Values estimated by a neural network for real and hypothetical materials:

ML-r²SCAN run on Mg4Au2Ge in R-3m, no. 166 finished: plasma frequency = 5.65 eV